Surrogate-model predictions for materials that may not exist (not simulated directly)

According to ML-r2SCAN meta-GGA, NbCoRu2 (P4/mmm, no. 123) has an ε_2^inter(2 eV) of 38.6. According to ML-r²SCAN shifted to the HSE06 gap, K2WO3 (P21/c, no. 14) has a predicted excess of the optical onset over the energy gap of 0.109 eV.